Machine-learning estimates, not calculations

When a film of orthorhombic NiSi(001) on tetragonal Pd$_4$Se(100) is calculated with surrogate r2SCAN+rVV10, the interfacial work of separation is 4.17 J/m^2.
We ran surrogate r2SCAN+rVV10 on a film of orthorhombic LaRh(010) on hexagonal ZnS(10-10) (remark: this method failed a lab check: work of separation) and found that its interfacial work of separation is 1.4 J/m^2.